# Learned estimates of DFT results for possibly hypothetical materials (not first-principles results)

intermetallic Pd2AuNi (Pnma, orthorhombic) by ML-DFT (r2SCAN) → ε_2 at 0.5 eV excluding the intraband (Drude) term 93